Estimates, from a fitted model

the Ta-Co compound TaCo₄'s ML-estimated Debye temperature is 363 K.
The ML-estimated volume per atom V₀ of Rb₂VNaSe₄ (rubidium vanadium sodium selenide) is 32 Å³ per atom.